| compound | method | result |
|---|---|---|
| ThO2 (111)/ferroelectric orthorhombic HfO2 (210) interface | ML-r2SCAN+rVV10 with HSE06 band edges | band offset VBM(ThO2) − VBM(HfO2) 0.0 eV |
| AlInN2 (010) [wurtzite (10-10)]/InP (110) interface | ML-r2SCAN+rVV10 with HSE06 band edges | band offset VBM(AlInN2) − VBM(InP) -1.0 eV |
| Pb2OClF (001)/Ba3P2O8 (0001) interface | ML-r2SCAN+rVV10 with HSE06 band edges | band offset VBM(Pb2OClF) − VBM(Ba3P2O8) -1.1 eV |
| Sr2TiO4 (001)/MgSe2 (100) interface | ML-r2SCAN+rVV10 with HSE06 band edges | band offset VBM(Sr2TiO4) − VBM(MgSe2) -0.3 eV |